Estimates, from a fitted model

# ML-estimated compression modulus [GPa]; ML-estimated polycrystalline shear modulus [GPa]; ML-estimated highest phonon frequency [cm⁻¹]; ML-estimated thermal conductivity κ [W m⁻¹ K⁻¹]
Nb₀.₇₂Ta₀.₂₈ = 174 43.1 215 44
aluminum oxyfluoride = 156 108 787 25
Ba₂Fe₀.₈Mn₀.₂ReO₆ = 146 55 712 2.2
TmN0.4P0.6 = 120 81 384 4.4
Ba₀.₉₇Ti₀.₅₂Ge₀.₀₆Si₁.₄₄O₅ = 96 51 1072 2.0
C2/c KSi2GaO6 = 90 56 1097 4.4
Ta₃Te = 179 83 223 13
NaGaI₄ = 11.6 5.4 233 0.60
KZn2P3O10 = 41.7 26.3 1232 1.7
LaSc15VO15 = 166 91 550 9
DyYbSi (I4/mmm, no. 139) = 62 38.4 254 2.6
Na₀.₈Ba₀.₂ = 7.1 2.90 157 27
Ge22Pt = 76 41.4 265 16
Re₃O = 352 153 362 27
Ti0.97Sn0.03O2 = 208 99 827 6.4
ReNBr₄ = 11.6 6.8 902 1.4